ML-DFT-r2SCAN predicts that monoclinic Ba₂Nd₂Ge₂N (C2/m) has a D(E_F) of 0.345 per eV per atom.
ML-r2SCAN with HSE06 band edges predicts that the ScPd₂Ga/AlSb(001) interface (remark: this method failed a lab check) has a φ_Bp of 0.78 eV.
ML-r2SCAN+U gives triclinic MgCr₂O₂(PO₄)₂ (P1) a bulk modulus (K) of 113 GPa.
ML-r2SCAN+rVV10 gives LaBrCl2 (R3m) a cohesive energy including spin-orbit coupling of 4.62 eV per atom.
ML-r2SCAN+rVV10 shifted to the HSE06 gap predicts that orthorhombic AgTe₃I (Amm2) has an optical absorption edge at 10 μm⁻¹ (direct transitions only) of 1.65 eV.
ML-r2SCAN+U and HSE06 gives hexagonal Ba₅Mn₃O₁₂F (P6₃/m) an optical polarizability of 37.5 Å³ per formula unit.
ML-DFT-r2SCAN predicts that rhombohedral La₈C₃OS₃ (R-3m) has a Drude plasma energy (maximum over directions) of 2.87 eV.
ML-DFT-r2SCAN predicts that a neutral S vacancy in Sc2ZrS5 (Pnma) (S-rich) has a formation energy before relaxation of 3.68 eV.